Surrogate-model predictions (not calculations).

formula	space group	functional	separation of the two highest valence bands in the VBM spin channel [eV]
CuGeF6	P-1, No. 2	ML-r²SCAN+rVV10	0.77
SnFe2Ba3O8	Ama2, No. 40	ML-r²SCAN+U	0.01
V2RuNaO7	C2, No. 5	ML-r²SCAN+U	0.18
FeInAgF6	C2/c, No. 15	ML-r²SCAN+U	0.00